YSc2In4N7 [P21/c], Ge on N's site by ML-PBE0 (remark: further charges may be stable) → (+/0) defect level above the top of the valence band 1.04 eV
PoGe2Te7Rh2Pb2 [R-3], Te vacancy by ML-r2SCAN with HSE06 band edges (remark: further charges may be stable) → (+/0) defect level above the top of the valence band 0.19 eV
Ta₂O₅ [No. 2], substitutional C impurity at the O site (C_O) by ML-r2SCAN with HSE06 band edges (remark: further charges may be stable) → (+/0) defect level above the top of the valence band 3.17 eV
Ag₂AuAsS₄ [No. 82], S-on-Ag antisite (S_Ag) by ML-DD-RSH-CAM (remark: further charges may be stable) → (+/0) defect level above the top of the valence band 0.70 eV
Cd4Te3Se [R3m], In on Cd's site by ML-r2SCAN+rVV10 with HSE06 band edges (remark: further charges may be stable) → (+/0) defect level above the top of the valence band 1.21 eV
Zn₄Se₃S [No. 215], native Se interstitial (Seᵢ) by ML-r2SCAN with HSE06 band edges (remark: further charges may be stable) → (+/0) defect level above the top of the valence band 0.48 eV
In₄AsP₃ [No. 215], interstitial Li (Liᵢ) by ML-hybrid DFT (HSE06) (remark: further charges may be stable) → (+/0) defect level above the top of the valence band 1.15 eV
CdSnAs₂ [No. 122], As monovacancy (V_As) by ML-hybrid DFT (HSE06) (remark: further charges may be stable) → (+/0) defect level above the top of the valence band 0.27 eV
SrSc₂S₄ [No. 62], substitutional N impurity at the S site (N_S) by ML-hybrid DFT (HSE06) (remark: further charges may be stable) → (+/0) defect level above the top of the valence band 0.25 eV
CuMg₂InS₄ [No. 121], substitutional Cr impurity at the Mg site (Cr_Mg) by ML-r2SCAN with HSE06 band edges (remark: further charges may be stable) → (+/0) defect level above the top of the valence band 0.92 eV
BaSe [No. 225], interstitial H (Hᵢ) by ML-r2SCAN+rVV10 with HSE06 band edges (remark: further charges may be stable) → (+/0) defect level above the top of the valence band 1.74 eV
Rb₄Re₂O₉ [No. 4], substitutional F impurity at the O site (F_O) by ML-r2SCAN with HSE06 band edges (remark: further charges may be stable) → (+/0) defect level above the top of the valence band 2.91 eV
Sr₃Ga₂P₄ [No. 15], substitutional Pt impurity at the Ga site (Pt_Ga) by ML-DD-RSH-CAM (remark: further charges may be stable) → (+/0) defect level above the top of the valence band 0.47 eV
Sr6SnO8 [P-31m], Sb on Sn's site by ML-DD-RSH-CAM (remark: further charges may be stable) → (+/0) defect level above the top of the valence band 5.27 eV
K3LiGe4 [Pnma], Ge vacancy by ML-hybrid DFT (HSE06) (remark: further charges may be stable) → (+/0) defect level above the top of the valence band 0.61 eV
La₆ZnCu₂Ir₃O₁₈ [No. 2], native Zn interstitial (Znᵢ) by ML-hybrid DFT (HSE06) (remark: further charges may be stable) → (+/0) defect level above the top of the valence band 1.23 eV